Surrogate-model predictions

{"compound": "SiGe, ordered as zinc blende (the real alloy is random)", "system": "Fe_i in charge state +3", "method": "ML-estimated HSE06", "migration barrier [eV]": 0.95}
{"compound": "zinc-blende GaAs", "system": "Mo on Ga's site next to a vacancy of Ga", "method": "ML-HSE06", "binding energy (positive if they attract) (between neutral defects) [eV]": 1.52}